formula & space group & functional & B/G \\
\hline
La2Ru5Ge4 & Fmmm & ML-r²SCAN & 2.07 \\
La6VAg8Os2 & Pmm2 & ML-r²SCAN & 3.26 \\
LuGa3 & I4/mmm & ML-r²SCAN & 1.66 \\
V2(SeO4)3 & R-3 & ML-r2SCAN+U & 1.44 \\
Ta2O3(SO3)2 & P2_1/c & ML-r²SCAN & 1.52 \\
CaLaPd2Pt6B2 & P6/mmm & ML-r²SCAN & 2.46 \\
La4BiTe3 & I4/mmm & ML-r²SCAN & 2.02 \\
GaTaO3 & P2_1/m & ML-r2SCAN+U & 1.58 \\
Ni2CrTaO6 & R3 & ML-r2SCAN+U & 2.13 \\
Ta4CuPt & P4/mcc & ML-r²SCAN & 2.27 \\
Pt4In & P4/mmm & ML-r²SCAN & 3.61 \\
NiCu8Pt2 & C2/m & ML-r²SCAN & 3.10 \\
MoPuO4 & C2/c & ML-r²SCAN & 2.26 \\
NbVNiPt & Pmmm & ML-r²SCAN & 2.19 \\
Mn3Ni3AsIn2 & P-62m & ML-r²SCAN & 2.80 \\
Mg3Pt4Si7 & P2 & ML-r²SCAN & 2.22 \\